## a-SiYTiOx (Si:Y:Ti = 49:43:8)
an ML model of a learned potential results
volumetric mass density: 3.69 g/cm^3

## CaPr4Bi4O13 (C2/m)
ML-r²SCAN results
remark: 4f levels left out
estimated E_gap: 2.37 eV

## Ba4MgF10 (I4/m)
ML-HSE06 results
high-frequency dielectric constant ε∞: 2.20

## AuSb2 on c-BN(001)
ML-r2SCAN with HSE06 band edges results
remark: this method failed a lab check
Ec − EF at the interface: 3.14 eV

## (301)-oriented Se2O5F2 surface (P-42_1c)
ML-r2SCAN+rVV10 results
surface formation energy: 0.14 J/m2

## (010)-oriented CuMgVO4 surface (Cmcm), from the bulk band edges
ML-r²SCAN results
IP: 5.87 eV

## a-SiBNaTiOx (Si:B:Na:Ti = 47:32:14:7)
ML-r2SCAN+rVV10 results
remark: a learned potential made the glass
elastic modulus (E): 45.9 GPa

## Au (001) bonded to S-ended Ti2SC (0001)
ML-r2SCAN+rVV10 results
remark: this method failed a lab check
interface separation energy: 1.44 J/m2

## Al6Zn3SnGe2N12 (I-42m)
ML-r²SCAN results
low-frequency dielectric constant: 9.1

## InBSe2F2 (P3m1)
ML-HSE06 results
high-frequency dielectric constant ε∞: 4.66

## cubic GaP (110)/tetragonal AgGaSe2 (101) interface
ML-r2SCAN+rVV10 with HSE06 band edges results
valence band discontinuity ΔEv (positive if higher in the film): 0.13 eV

## Cs3LiYF7 (P21)
ML-r²SCAN results
hole mass: 16.5 m_e